{"compound": "Ba2HfSe4", "space_group": "I4/mmm", "system": "Se migration by the vacancy mechanism, charge: -2, path: the easiest", "method": "ML-r²SCAN+rVV10 on a learned potential's paths", "migration barrier [eV]": 0.71}
{"compound": "InTe₅", "space_group": "No. 8", "method": "ML-r²SCAN+rVV10", "predicted band gap Eg [eV]": 0.00}
{"compound": "CaMg₂Bi₃H₅F₁₀", "space_group": "No. 10", "method": "ML-HSE06", "ε_inf": 3.14}
{"compound": "LuTaO4", "space_group": "P21", "method": "ML-r2SCAN", "electronic contribution to the dielectric constant from r2SCAN": 4.65}
{"compound": "CaRu₂C₂", "space_group": "No. 70", "method": "ML-r2SCAN", "bulk modulus B0 [GPa]": 200}
{"compound": "CdZnSi₂P₄", "space_group": "No. 82", "system": "Li_Zn", "method": "an ML model of the study of a defect (r²SCAN, against HSE06's band edges, with one trapped carrier's self-interaction removed)", "remark": "further charges may be stable", "E_form (mid-gap Fermi level, growth conditions favoring the defect) [eV]": 0.22}
{"compound": "calcium thioaluminate", "space_group": "No. 180", "system": "(101̄0) slab", "method": "ML-r²SCAN+rVV10", "VBM depth below vacuum [eV]": 6.10}
{"compound": "amorphous Ag₃₂Ge₂₁Si₇S₄₀", "method": "ML-r²SCAN+rVV10", "remark": "a learned potential made the glass", "ΔE_form [eV per atom]": -0.15}
{"compound": "CsSnSe₃", "space_group": "No. 2", "system": "As_Se", "method": "ML-HSE06", "remark": "further charges may be stable", "trap level Et − Ev (1−/0) [eV]": 1.41}
{"compound": "amorphous 82SnO₂–18ZrO₂ (mol%)", "method": "ML-r2SCAN", "remark": "a learned potential made the glass", "ε(0)": 15.7}
{"compound": "β-Al₁.₂₅In₀.₅Ga₀.₂₅O₃–β-Al₀.₇₅Ga₁.₂₅O₃ heterointerface, pseudomorphic on β-Al₀.₂₅Ga₁.₇₅O₃(2̄01)", "method": "an ML model of a dielectric-dependent hybrid + SOC", "remark": "this method failed a lab check", "conduction band offset Ec(second layer) − Ec(first layer) [eV]": 0.00}
{"compound": "phosphorus oxybromide", "space_group": "No. 62", "method": "ML-r2SCAN", "ε_inf": 3.02}
{"compound": "amorphous Zr34Te31Sr19Ti16 oxide", "method": "ML-r²SCAN with HSE06's shift", "remark": "a learned potential made the glass; this method failed a lab check", "predicted optical band gap Eg from the Tauc plot [eV]": 3.98}
{"compound": "amorphous 74.7SiO₂–14.9Ta₂O₅–10.3TiO₂ (mol%)", "method": "ML-r2SCAN", "remark": "a learned potential made the glass", "energy of formation per atom [eV per atom]": -2.94}
{"compound": "Mg₇Cu", "space_group": "No. 225", "system": "Cu/Mg site exchange, charge: 0", "method": "ML-r2SCAN", "antisite pair formation energy (nearby sites) [eV]": 0.07}
{"compound": "amorphous Te₉As₆S₅₂Se₃₃", "method": "an ML model of a learned potential", "mass density (ρ) [g/cc]": 3.28}